Ca2Zr2Al3Cu4Ir (I4/mmm) | ML-DFT (r2SCAN) | Debye temperature T_D 356 K
hexagonal SnMg4GeC2 (No. 187) | ML-DFT (r2SCAN) | Debye temperature T_D 460 K
tetragonal Ge2MoSi2 (No. 127) | ML-DFT (r2SCAN) | Debye temperature T_D 526 K
monoclinic RhPd3B2 (rhodium palladium boride) (No. 12) | ML-DFT (r2SCAN) | Debye temperature T_D 322 K
Mg3BaTe4 (P-43m) | ML-DFT (r2SCAN) | Debye temperature T_D 165 K
La3Ni4Sn4 (Immm) | ML-DFT (r2SCAN) | Debye temperature T_D 226 K
triclinic O16H6CuN8 (No. 2) | ML-r²SCAN+rVV10 | Debye temperature T_D 347 K
Ca3Co10Si4Ni4 (C2/m) | ML-DFT (r2SCAN) | Debye temperature T_D 453 K